Approximate values from a learned model for materials that may not exist (not first-principles results)

[ML-r2SCAN+rVV10] orthorhombic K3Am3Sc4Si3Te4S14 in P212121: CBM effective mass = 13 m_0
[ML-r2SCAN+U+rVV10] tetragonal Cs3PtI5 in I4/mcm: CBM effective mass = 4 m_0
[ML-r2SCAN+rVV10] Si6O9N2 in R-3c: CBM effective mass = 0.6 m_0
[ML-DFT-r2SCAN] trigonal Fr3HoNb2O8 in P-3m1: CBM effective mass = 0.6 m_0
[ML-DFT-r2SCAN] trigonal PdThTe2 in P3m1: CBM effective mass = 1.1 m_0
[ML-DFT-r2SCAN] orthorhombic BaMnTe2Ru2O12 in Pnnm: CBM effective mass = 4 m_0
[ML-r2SCAN+rVV10] rhombohedral RbTl2InBr6 in R-3: CBM effective mass = 1.0 m_0
[ML-r2SCAN+rVV10] AcH2Br in P-3m1: CBM effective mass = 0.9 m_0
[ML-r2SCAN+U] monoclinic LuCaFeSnO6 in Pc: CBM effective mass = 17 m_0
[ML-r2SCAN+rVV10] triclinic N36H26Se4 in P-1: CBM effective mass = 9 m_0
[ML-r2SCAN+U+rVV10] monoclinic Fr3PuF7 in Cm: CBM effective mass = 43 m_0
[ML-DFT-r2SCAN] CaRh2P2 in P3221: CBM effective mass = 0.7 m_0
[ML-DFT-r2SCAN] Sr2La3YH8S3O in Cm: CBM effective mass = 1.0 m_0
[ML-r2SCAN+rVV10] LiHCl2 in Cm: CBM effective mass = 0.5 m_0
[ML-DFT-r2SCAN] rhombohedral Cs3Rb3P2S2O6 in R3c: CBM effective mass = 0.5 m_0
[ML-DFT-r2SCAN] rhombohedral Ni2InNbO6 in R3: CBM effective mass = 3 m_0
[ML-DFT-r2SCAN] tetragonal Li2SrMoF8 in I-4: CBM effective mass = 18 m_0
[ML-r2SCAN+rVV10] cubic CaCd3Se4 in P-43m: CBM effective mass = 0.17 m_0
[ML-DFT-r2SCAN] hexagonal TlTa7O19 in P-6c2: CBM effective mass = 1.0 m_0
[ML-r2SCAN+rVV10] orthorhombic ZnGaAlSe4 in Imma: CBM effective mass = 0.17 m_0
[ML-DFT-r2SCAN] monoclinic LaTcO4Br in C2/m: CBM effective mass = 4 m_0
[ML-DFT-r2SCAN] cubic K2Rb5AlTl2F12 in Fm-3m: CBM effective mass = 1.1 m_0
[ML-DFT-r2SCAN] hexagonal K12OS5 in P-62m: CBM effective mass = 0.4 m_0
[ML-r2SCAN+rVV10] C12H14O8Bi2 in Amm2: CBM effective mass = 1.7 m_0